Estimated by a model fitted to DFT

β-Si3N4, complex formed by O on the N site and Na at an interstitial site (O_N–Na_i) by surrogate HSE06 => binding energy (positive if they attract) (O_N(+1) + Na_i(+1) → O_N–Na_i(+2)) -0.89 eV
monoclinic HfO2 in P21/c, Al on Hf's site next to Sr on Hf's site by ML-HSE06 => binding energy (positive if they attract) (Fermi level at the host's own trapped hole's level) 0.6 eV
Si2N2O in Cmc21, interstitial Co next to interstitial Mn by ML-estimated HSE06 (remark: shallow levels aren't counted) => transition level above valence band (-1/-2) 6.37 eV
w-AlN, complex formed by Fe on the Al site and K on the Al site (FeAl–KAl) by surrogate HSE06 (remark: shallow levels aren't counted) => transition level above valence band (-1/-2) 2.13 eV
rutile SnO2, complex formed by Cu on the Sn site and Mg on the Sn site (CuSn–MgSn) by ML-HSE06 (remark: shallow levels aren't counted) => transition level above valence band (-2/-3) 2.06 eV
rocksalt ZrN, diffusion of the Mg_N-Va_N complex by surrogate r2SCAN => migration barrier 4.14 eV
corundum Al2O3, Cd_i migration, neutral charge state by surrogate r2SCAN => migration barrier 1.31 eV
4H-SiC, diffusion of the Ru_Si-Va_Si complex, neutral charge state by surrogate r2SCAN => migration barrier 4.78 eV
Si-I, complex formed by an Ag substitutional and a Sn substitutional (AgSi–SnSi) by estimated HSE06 (remark: shallow levels aren't counted) => transition level below conduction band (+1/0) 0.94 eV
bixbyite In2O3 in No. 206, complex formed by C on the O site and Ca on the In site (CO–CaIn) by estimated HSE06 (remark: shallow levels aren't counted) => transition level above valence band (+5/+3) 2.01 eV
zincblende GaAs, complex formed by Cd on the Ga site and Nb on the Ga site (CdGa–NbGa) by ML-HSE06 => binding energy (positive if they attract) (Fermi level at mid-gap) 0.36 eV
fluorite-type CaF2, diffusion of the Sn_Ca-Va_Ca complex, neutral charge state by surrogate r2SCAN => migration barrier 2.4 eV
monoclinic ZrO2 in P21/c, Ga on Zr's site next to interstitial K by ML-HSE06 (remark: shallow levels aren't counted) => transition level above valence band (+1/0) 0.58 eV
zincblende Si0.5Ge0.5, complex formed by Cr at an interstitial site and F at an interstitial site (Cr_i–F_i), an ordered alloy by ML-estimated HSE06 => binding energy (positive if they attract) (between neutral defects) 1.55 eV
GeO2 in P42/mnm, N migration by the interstitial mechanism, rutile, charge +3 by ML-HSE06 => migration barrier 1.14 eV
hexagonal La2O3 in No. 164, complex formed by K on the La site and a vacant La site (KLa–VLa) by surrogate HSE06 => binding energy (positive if they attract) (K_La(-2) + v_La(-1) → K_La–v_La(-3)) 0.31 eV
ordered zincblende In0.5Ga0.5As, Ru_i migration, 1+ charge state by surrogate r2SCAN => migration barrier 0.59 eV
MgO in No. 225, complex formed by Se on the O site and H at an interstitial site (Se_O–H_i) by ML-HSE06 (remark: shallow levels aren't counted) => transition level above valence band (+1/-1) 4.94 eV
zinc-blende ZnSe in F-43m, O on Se's site next to Sr on Zn's site by surrogate HSE06 => binding energy (positive if they attract) (O_Se(0) + Sr_Zn(0) → O_Se–Sr_Zn(0)) 0.76 eV
zinc-blende InP in F-43m, Be on In's site next to interstitial Cl by estimated HSE06 => binding energy (positive if they attract) (Fermi level at mid-gap) 0.97 eV
ZnTe in No. 216, complex formed by Ge on the Zn site and Sr on the Zn site (GeZn–SrZn) by ML-estimated HSE06 (remark: shallow levels aren't counted) => transition level above valence band (+2/0) 0.85 eV
rhombohedral LaAlO3 in No. 167, complex formed by B on the Al site and Ca on the La site (BAl–CaLa) by ML-predicted HSE06 => binding energy (positive if they attract) (B_Al(+1) + Ca_La(-1) → B_Al–Ca_La(0)) 0.22 eV
cuprite Cu2O, Mn_i migration, 2+ charge state by estimated r2SCAN => migration barrier 0.25 eV
zincite (ZnO), complex formed by As on the O site and As on the Zn site (AsO–AsZn) by ML-estimated HSE06 (remark: shallow levels aren't counted) => transition level above valence band (+3/+2) 0.16 eV